Within ML-r2SCAN with HSE06 band edges, the S_N defect in Mg₂InSbN₄ in No. 31 (remark: further charges may be stable) is found to have a transition level above valence band (+1/0) of 2.2 eV.